Calculated results with some random noise added

approximate HSE06 gives S on O's site next to interstitial Li in monoclinic HfO2 (space group P21/c) (remark: S_O–Li_i(+5) may not be converged; a level of S_O–Li_i may be missing) a pairing energy (S_{O}^+4 + Li_{i}^+1 → (S_{O}-Li_{i})^+5, isolated defects minus complex) of -0.7 eV.
approximate HSE06 gives the complex formed by lithium in an interstitial position and substitutional germanium on the silicon site in α-quartz SiO2 (space group No. 154) a transition level ε(+1/-1) measured from the VBM of 4.85 eV.
approximate HSE06 gives the complex formed by substitutional yttrium on the zirconium site and substitutional titanium on the zirconium site in monoclinic ZrO2 (space group No. 14) a pairing energy (Ti_{Zr}^-1 + Y_{Zr}^-1 → (Ti_{Zr}-Y_{Zr})^-2, isolated defects minus complex) of -0.43 eV.
approximate HSE06 gives Ga on Al's site next to Mg on Al's site in θ-Al2O3 (space group C2/m) a transition level ε(0/-1) measured from the VBM of 0.34 eV.